Calculated results with some random noise added

{"compound": "germanium", "system": "P on Ge's site next to a vacancy of Ge", "method": "approximate HSE06", "binding energy (positive if they attract) (between neutral defects) [eV]": 1.3}
{"compound": "β-Si3N4", "system": "vacancy of Si next to interstitial H", "method": "approximate HSE06", "remark": "the host may rearrange around v_Si–H_i(0); v_Si can rearrange into a lower defect", "reaction energy gain for v_Si(-1) + H_i(+1) → v_Si–H_i(0) [eV]": 2.35}
{"compound": "wurtzite GaN", "space_group": "P63mc", "system": "Sc atom occupying a Ga site next to a Ga_i interstitial", "method": "approximate HSE06", "remark": "Sc_Ga–Ga_i(+3) has rearranged away from the named sites", "binding energy (positive if they attract) (Sc_Ga(0) + Ga_i(+3) → Sc_Ga–Ga_i(+3)) [eV]": 1.23}
{"compound": "C", "space_group": "Fd-3m", "system": "B occupying one C site next to B substituting for C", "method": "approximate HSE06", "binding energy (attraction positive) for B_C(-1) + B_C(-1) + h⁺ → B_C–B_C(-1) [eV]": 0.62}
{"compound": "α-Al2O3", "space_group": "R-3c", "system": "C on Al's site next to La on Al's site", "method": "approximate HSE06", "remark": "C_Al–La_Al(-5) can rearrange into a lower defect; C_Al–La_Al(-5) has rearranged away from the named sites; the host may rearrange around C_Al–La_Al(-5); C_Al–La_Al(-5) may not be converged; the host may rearrange around C_Al(-3)", "binding energy (positive if they attract) (Fermi level at the conduction band's bottom) [eV]": 4.06}
{"compound": "monoclinic HfO2", "system": "nearest-neighbor pair of substitutional Sr on the Hf sublattice and a Sc atom occupying a Hf site", "method": "approximate HSE06", "remark": "the host may rearrange around Sc_Hf–Sr_Hf(0); the host may rearrange around Sc_Hf(+1); the host may rearrange around Sr_Hf(+2)", "binding energy (positive if they attract) (Fermi level at the host's own trapped hole's level) [eV]": -0.3}
{"compound": "β-Ga2O3", "space_group": "C2/m", "system": "nearest-neighbour pair of S on the O sublattice and one F atom in place of a host O atom", "method": "approximate HSE06", "pair binding energy (F_O(+1) + S_O(0) → F_O–S_O(+1)) [eV]": 0.18}
{"compound": "rock-salt MgO", "system": "nearest-neighbour pair of the O monovacancy and Ti at a site normally held by Mg", "method": "approximate HSE06", "energy released by the reaction Ti_Mg(+1) + v_O(+1) → Ti_Mg–v_O(+2) [eV]": -0.61}